Machine-learning estimates for real and hypothetical materials (not calculations):

Ga2AsSb [I-42d], As on Sb's site, in the growth that favours it most by ML-r2SCAN+rVV10 with HSE06 band edges (remark: further charges may be stable) => defect formation energy ΔH_D,q (q = 0, E_F = E_V) 0.01 eV
Al2SbAs [P-4m2], Ta on As's site, in the growth that favours it most by ML-r2SCAN+rVV10 with HSE06 band edges (remark: further charges may be stable) => defect formation energy ΔH_D,q (q = 0, E_F = E_V) 2.96 eV